Properties predicted by machine learning (not simulated directly)

With ML-HSE06, we obtain for Ge1 H4 N2 O1 (space group #113) an estimated band gap of 5.22 eV.

With ML-r2SCAN, we obtain for B1 Bi3 H10 Li4 (space group #199) a hole mass of 0.98 m_e.

Calculations on Al1 Co2 Pd1 (space group #51) with ML-r2SCAN yield a shear modulus of 74 GPa.

With ML-HSE06, we obtain for amorphous S45Se55 (remark: a learned potential made the glass) an estimated gap without tail states of 2.63 eV.

With ML-r2SCAN+rVV10, we obtain for Ge2 Ni1 Y1 (space group #63) a shear modulus of 46.9 GPa.

With ML-r2SCAN, we obtain for Al2 O5 Zr1 (10-2) (space group #14) a surface energy of 1.23 J/m².

With ML-HSE06, we obtain for amorphous Sb47Al31Y22 oxide (remark: a learned potential made the glass) an estimated gap with tail states of 4.16 eV.

Calculations on the CdxMg1−xS (x = 0.1875)–AlAs1−xSbx (x = 0.1875) heterointerface on a (001) GaAs substrate with ML-HSE06 with spin–orbit coupling (remark: this method failed a lab check) yield a hole barrier from the first layer into the second of -2.28 eV.

Calculations on a film of crystalline RuW on a-Al2O3, with 7 interfacial O atoms per nm² with ML-r2SCAN (remark: a learned potential made the glass) yield a unrelaxed work of separation of 1.69 J/m².

Calculations on amorphous Ge24Sb67Te9 with ML-r2SCAN+rVV10 (remark: a learned potential made the glass) yield a density of 5.94 g/cm³.

Calculations on amorphous Hf13Se87 with ML-r2SCAN+rVV10 (remark: a learned potential made the glass) yield a formation energy of -0.31 eV/atom.

With ML-r2SCAN, we obtain for Sc5Si3 on Si(001), with segregated Zn an interface energy of 0.72 J/m².

Calculations on the Rh(111)/KTaO3(110) interface with ML-r2SCAN+rVV10 (remark: this method failed a lab check) yield a work of separation of 1.09 J/m².

Calculations on amorphous (ZnO)0.681(SiO2)0.272(In2O3)0.047 with ML-r2SCAN (remark: a learned potential made the glass) yield a static dielectric constant of 10.3.

With ML-r2SCAN+rVV10, we obtain for Li2ZnSnTe3Se (space group Cm) (remark: without LO-TO splitting) a highest zone-center phonon of 350 cm⁻¹.

Calculations on the (130) surface of Rb2Ge2S5 (space group C2/c) with ML-r2SCAN+rVV10 yield a surface energy of 0.24 J/m².